# Predictions of a model fitted to DFT for possibly hypothetical materials (not simulated directly)

[ML-r2SCAN+rVV10] monolayer BiOI/Ca2N: W_ad (unrelaxed) = 1.36 J/m^2
[ML-r2SCAN+rVV10 with HSE06 band edges] In2S4Sr in Cmcm, V(Sr), in the growth limit that most favours this defect (remark: further charges may be stable): midgap formation energy = 1.38 eV
[ML-DFT-r2SCAN] CsNa2Cd2F7 in I4/mmm: m_e* = 0.52 mₑ
[ML-r2SCAN with HSE06 band edges] AlN(0001) contacted by Mo3Si (remark: this method failed a lab check): electron injection barrier = 2.43 eV
[ML-r2SCAN with hybrid band edges] amorphous Al0.9Dy0.1O1.5 on 4H-SiC (remark: a learned potential made the glass; this method failed a lab check; 4f levels left out): electron barrier height = 0.95 eV
[ML-r2SCAN+rVV10 with HSE06 band edges] TaSe3(001) contact to triclinic HfZrO4(110) [baddeleyite (110)], lattice match 3 (remark: this method failed a lab check): electron injection barrier = 3.53 eV
[ML-r2SCAN with HSE06 band edges] 6H-SiC(0001) contacted by HfIr3 (remark: this method failed a lab check): electron injection barrier = 1.18 eV
[ML-r2SCAN with HSE06's shift] amorphous Hf0.58Al0.24La0.11Sr0.07O1.28N0.32 (remark: a learned potential made the glass; this method failed a lab check): estimated Tauc bandgap E_g = 4.09 eV
[ML-r2SCAN+rVV10] Al4CO4(110) deposited on AcCl3(11-20) (remark: this method failed a lab check): work of separation (WoS) = 0.63 J/m^2
[ML-DFT-HSE06] Cs2Ge2O3Se2 in P-43m: estimated E_gap = 3.74 eV
[ML-DFT-r2SCAN] AmO4Rb4 in C2/m: bare plasma frequency ω_pl = 0.39 eV
[ML-DFT-r2SCAN] AgY6Zn3 in P21/m: bulk modulus B = 58 GPa
[an ML model of a dielectric-dependent hybrid + spin-orbit coupling] KTa0.25Sb0.75O3/NaSbO3 on BaSnO3(001) (remark: this method failed a lab check): VBO (KTa0.25Sb0.75O3 relative to NaSbO3) = 0.14 eV
[ML-r2SCAN+rVV10] InO4Ta(100) surface in Pmma: E_surf = 1.18 J/m^2
[ML-r2SCAN+rVV10 with HSE06 band edges] K(110) on Li2O(110) (antifluorite structure): electron injection barrier = 2.58 eV
[ML-r2SCAN+rVV10] Na2NdScTe10Y4 in P-1 (remark: 4f levels left out): estimated E_gap = 1.21 eV
[ML-DFT-HSE06] CoMg2N3 in Cmc21: estimated E_gap = 1.22 eV
[ML-G0W0 with spin-orbit coupling] AlPbSiSc in P-3m1: estimated E_gap = 0.34 eV
[ML-DFT-r2SCAN] Na3H2TcO6 in C2/m: effective mass of holes = 10.3 mₑ
[ML-DFT-r2SCAN] Ca2N3Pa in Immm: m_e* = 0.84 mₑ
[ML-DFT-r2SCAN] InMg2N4Nb in Pmn21: m_e* = 0.59 mₑ
[ML-DFT-r2SCAN] AuZr2S in R-3m: bare plasma frequency ω_pl = 4.08 eV
[ML-r2SCAN+rVV10] ClF4H4Ni2P in Pnma: estimated E_gap = 2.47 eV
[an ML model of a dielectric-dependent hybrid + spin-orbit coupling] β-(InxGa1−x)2O3 (x = 0.25)/β-Al0.75In0.5Ga0.75O3 heterostructure, pseudomorphic on β-Al0.5In0.25Ga1.25O3(001) (remark: this method failed a lab check): CBO (β-Al0.75In0.5Ga0.75O3 relative to β-In0.5Ga1.5O3) = 0.37 eV